Al16Cu7Sc6 (Fm-3m) was studied in ML-r²SCAN (remark: without LO-TO splitting), where its highest phonon wavenumber at q = 0 (without LO–TO splitting) equals 388 cm⁻¹.

Li2TeCl6 (Fm-3m) was studied in ML-r²SCAN+rVV10 (remark: without LO-TO splitting), where its highest phonon wavenumber at q = 0 (without LO–TO splitting) equals 325 cm⁻¹.

K2YbMoO4(PO4) (Ibca) was studied in ML-r²SCAN (remark: without LO-TO splitting), where its highest phonon wavenumber at q = 0 (without LO–TO splitting) equals 1135 cm⁻¹.

PtIr3Bi4O13 (P2/m) was studied in ML-r²SCAN (remark: without LO-TO splitting), where its highest phonon wavenumber at q = 0 (without LO–TO splitting) equals 674 cm⁻¹.